P42/mnm Ti2N(111) on P4/mbm RbAlF4(100)
functional: ML-r2SCAN+rVV10
remark: this method failed a lab check
work of separation: 0.8 J/m2

B2CrNd2O9 [P-1]
functional: ML-r²SCAN
electron band mass: 15 m₀

Hf(0001) on top of SrMoO4(001)
functional: ML-r2SCAN+rVV10 with HSE06 band edges
remark: this method failed a lab check
barrier height ΦBn: 0.5 eV

BeCs2SnTe4 [I-42m], (213) slab
functional: ML-r2SCAN+rVV10
specific surface energy: 0.3 J/m2

BaGa2O4 [Pna21], (110) surface
functional: ML-r2SCAN+rVV10
VBM depth below vacuum: 5.2 eV

NiTe2 contact to ML Bi2Se3
functional: ML-r2SCAN+rVV10 with HSE06 band edges
remark: this method failed a lab check
barrier height ΦBn: -0.6 eV

O2Rb2SSn [Cmcm]
functional: ML-r2SCAN+U+rVV10
compression modulus: 38 GPa

junction between GaAsSb (50% Sb) and InGaAs (56.25% In), (001) orientation, at the in-plane lattice constant of InAs
functional: ML-HSE06 + SOC
remark: this method failed a lab check
valence band offset of GaAs0.5Sb0.5 with respect to In0.5625Ga0.4375As: 0.3 eV

In3Re4Ru [R-3m]
functional: ML-GGA-PBEsol
predicted electronic band gap: 0.0 eV

silicon lanthanum titanium oxide glass (La/(Si+La+Ti) = 0.18, Ti/(Si+La+Ti) = 0.15)
functional: an ML model of a learned potential
ρ_mass: 3.1 g/cm^3

Cs2K4O15Sc8 [C2/m]
functional: ML-r²SCAN
high-frequency dielectric constant ε∞ (r2SCAN): 3.6

ZnInMgF6 [C2]
functional: ML-HSE
ion-clamped dielectric constant: 2.4